Estimated by a model fitted to DFT

Formula & Method & Remark & Work of separation [J/m²] \\
\hline
film of cubic Al (100) on trigonal CaCd2Sb2 (10-11) & ML-predicted r2SCAN+rVV10 & this method failed a lab check: work of separation & 0.76 \\
Ru (0001) in contact with KCl (001) & ML-predicted r2SCAN+rVV10 & this method failed a lab check: a work of adhesion's change between two substrates & 0.49 \\
film of rhombohedral Sb2Te2Se (0001) on tetragonal Cs2HgO2 (101) & ML-predicted r2SCAN+rVV10 & - & 0.21 \\
I4/mcm CuAl2(110) on P63/mmc Na3As(0001) & ML-predicted r2SCAN+rVV10 & this method failed a lab check: work of separation & 1.16 \\
film of hexagonal La (0001) on hexagonal Er (10-11) & ML-predicted r2SCAN+rVV10 & - & 2 \\
film of hexagonal Tl (10-10) on orthorhombic Pd3Te2 (021) & ML-predicted r2SCAN+rVV10 & - & 1.44 \\
CuAu (101) in contact with ZrSi (111) & ML-predicted r2SCAN+rVV10 & this method has passed no lab check, and failed one on pairs that react & 2.57 \\
film of tetragonal MgF2 (110) on orthorhombic BaAu2P4 (001) & ML-predicted r2SCAN+rVV10 & - & 0.5 \\
film of cubic LaPd3 (111) on tetragonal Ba2HfS4 (001) & ML-predicted r2SCAN+rVV10 & this method failed a lab check: work of separation & 1.1 \\
film of tetragonal CoPt (101) on hexagonal Zn (0001) & ML-predicted r2SCAN+rVV10 & - & 3.27 \\
film of rhombohedral Pd20Te7 (01-12) on cubic LuS (100) & ML-predicted r2SCAN+rVV10 & - & 2.33 \\
film of orthorhombic Sb2S3 (100) on orthorhombic HfGeTe4 (010) & ML-predicted r2SCAN+rVV10 & - & 0.33 \\
film of cubic LaPb3 (100) on rhombohedral Bi2Se3 (0001) & ML-predicted r2SCAN+rVV10 & this method failed a lab check: work of separation & 0.92 \\
Cmmm Nb5B6(010) on I41/a CaWO4(101) & ML-predicted r2SCAN+rVV10 & this method failed a lab check: work of separation & 1.45 \\
P63/mmc MoTe2(0001) on P63/mmc BaAgSb(0001) & ML-predicted r2SCAN+rVV10 & - & 0.47 \\
I4/mmm VNi3(101) on Fm-3m KBr(110) & ML-predicted r2SCAN+rVV10 & this method failed a lab check: work of separation & 0.64 \\
film of cubic SiGe (110) on orthorhombic CaZrO3 (001) & ML-predicted r2SCAN+rVV10 & - & 1.79 \\
film of cubic InSb (110) on cubic BaS (100) & ML-predicted r2SCAN+rVV10 & - & 0.38 \\
film of tetragonal Hf3Te2 (001) on tetragonal Sr3Ti2O7 (001) & ML-predicted r2SCAN+rVV10 & this method failed a lab check: work of separation & 0.38 \\
film of hexagonal Ta2AlC (0001) on cubic YPt2 (110) & ML-predicted r2SCAN+rVV10 & - & 4.54 \\
film of cubic Sr3BiN (100) on rhombohedral NdAlO3 (01-12) & ML-predicted r2SCAN+rVV10 & - & 2.03 \\
film of cubic Cu3Au (100) on tetragonal Fe2B (211) & ML-predicted r2SCAN+rVV10 & - & 3.68 \\
Cmcm BaPd(010) on Pm-3m CsCl(110) & ML-predicted r2SCAN+rVV10 & this method failed a lab check: work of separation & 0.3 \\
Fm-3m Ca(100) on P-3m1 Ba3MgNb2O9(01-11) & ML-predicted r2SCAN+rVV10 & this method failed a lab check: work of separation & 2.41 \\